Predictions of a model fitted to DFT for materials that may not exist (not simulated directly).

## orthorhombic V₃Ag₉Te₂Se₄S₆ (Cmm2), at 300 K
ML-r2SCAN+rVV10 results
isotopically pure lattice thermal conductivity: 0.75 W/(m K)

## orthorhombic MnCoAl₂ (Imma), (121) facet
ML-r2SCAN results
work function: 4.59 eV